Estimates from a network trained on simulations (not first-principles results):

[ML-r2SCAN] CaZn (Cmce): plasma frequency = 4.47 eV
[ML-r2SCAN] Mg2IrAl2 (I4/mmm): plasma frequency = 5.64 eV
[ML-r2SCAN] Ti3VGa4 (Cmmm): plasma frequency = 3.34 eV
[ML-r2SCAN] Pb2ReTcO6 (Imma): plasma frequency = 2.07 eV
[ML-r2SCAN, from the Fermi surface] Ca2Ta2O6Cl (Fd-3m): mean plasma frequency = 0.71 eV
[ML-r2SCAN] Zr4SiC2 (Cmcm): plasma energy in r2SCAN = 3.17 eV
[ML-r2SCAN] La2LiMnS5 (Cmcm): plasma frequency = 1.12 eV
[ML-r2SCAN] BaRu2In (Amm2): plasma frequency = 3.08 eV
[ML-r2SCAN] CrRu5Ga4 (P4/mmm): plasma frequency = 5.05 eV
[ML-r2SCAN] La5AlSi2 (I4/mcm): plasma frequency = 1.83 eV
[ML-r2SCAN+rVV10] Sr2Co3 (R-3m): plasma frequency = 2.91 eV
[ML-r2SCAN] Hf3ZrCo6Sn2 (R-3m): plasma frequency = 2.31 eV
[ML-r2SCAN] YSc2Fe2Sb6Ru (Pmmm): plasma frequency = 2.61 eV
[ML-r2SCAN] LaIn2SiIr5 (P-1): plasma frequency = 2.91 eV
[ML-r2SCAN] SrZnIn4 (Immm): plasma frequency = 5.17 eV
[ML-r2SCAN] Cu2In2Sn (C2/c): plasma frequency = 5.98 eV